Estimates for ideal, clean interfaces

Crystal; Functional; Remark; Work of separation [J/m²]
cubic HfC(100)/tetragonal AlInAs2(100) [zincblende (110)] stack; ML-predicted r2SCAN+rVV10; this method failed a lab check: work of separation; 1.38
B2 TiRe(110)/marcasite-type NiSb2(101) stack; ML-predicted r2SCAN+rVV10; -; 2.95
Mg(0001)/orthorhombic perovskite-structured CaSnO3(001) stack; ML-predicted r2SCAN+rVV10; this method failed a lab check: a work of adhesion's change between two substrates; 3.11
Pb(001)/FeSi-structured CoSi(110) stack; ML-predicted r2SCAN+rVV10; this method has passed no lab check, and failed one on pairs that react; 1.25